According to ML-r2SCANh, triclinic Ba6Ti2Mo3WO18 [P1] (remark: without LO-TO splitting) has a highest-frequency Γ mode without LO–TO splitting of 803 cm-1.
According to ML-r2SCAN+rVV10, olivine Li2ZnBr4 (remark: without LO-TO splitting) has a highest-frequency Γ mode without LO–TO splitting of 306 cm-1.
At the ML-r2SCAN level, monoclinic Rb2HfGe2O7 [C2/c] (remark: without LO-TO splitting) shows a highest-frequency Γ mode without LO–TO splitting of 905 cm-1.
According to ML-r2SCAN+rVV10, tetragonal SrAg2GeS4 [I-42m] (remark: without LO-TO splitting) has a highest-frequency Γ mode without LO–TO splitting of 393 cm-1.